NiSi(001) on a K₂Se₃(110) substrate, lattice match 2 | ML-r²SCAN+rVV10 with HSE06 band edges (remark: this method failed a lab check) | barrier height Φ_Bn: 0.80 eV
Fm-3m Ag(110) on Fm-3m Rb2SnCl6(111) | ML-r²SCAN+rVV10 with HSE06 band edges (remark: this method failed a lab check) | barrier height Φ_Bn: 0.25 eV
Ta(110) on a Cu₂O(110) substrate | ML-r²SCAN+rVV10 with HSE06 band edges (remark: this method failed a lab check) | barrier height Φ_Bn: 0.75 eV
tetragonal YSi₂(001) on a LaSb₅O₁₂(101̄1) substrate | ML-r²SCAN+rVV10 with HSE06 band edges (remark: this method failed a lab check) | barrier height Φ_Bn: 1.09 eV
Ti₄O₅(101) on a Fe₂O₃(0001) substrate | ML-r²SCAN+rVV10 with HSE06 band edges (remark: this method failed a lab check) | barrier height Φ_Bn: 0.96 eV
Ta₂AlC(0001) on an AlInN₂(110) [wurtzite (10-10)] substrate | ML-r²SCAN+rVV10 with HSE06 band edges (remark: this method failed a lab check) | barrier height Φ_Bn: 0.18 eV
WB(001) on an AlF₃(0001) substrate | ML-r²SCAN+rVV10 with HSE06 band edges (remark: this method failed a lab check) | barrier height Φ_Bn: 3.39 eV
LaBi(100) on an AlF₃(011̄2) substrate | ML-r²SCAN+rVV10 with HSE06 band edges (remark: this method failed a lab check) | barrier height Φ_Bn: 2.08 eV